Estimates, from a fitted model

# ML-estimated static dielectric constant; ML-estimated bulk modulus B [GPa]; ML-estimated polycrystalline Young's modulus [GPa]; ML-estimated melting temperature T_m [kelvins]
SrNi₂F₆ 5.6 76 80 1471
Sr₃CaV₂O₉ 11.8 80 110 1831
SrHf0.5Zr0.5O3 31.0 160 220 3014
TbV₂MoBrO₉ 11.2 64 76 1352
LuReO₃ 17.7 190 200 2045
MgCa₂Ge₂O₇ 12.8 90 65 1631
LiH₂ClO₃ 5.7 19 27 409
Rb3MgF5 6.3 35 45 1099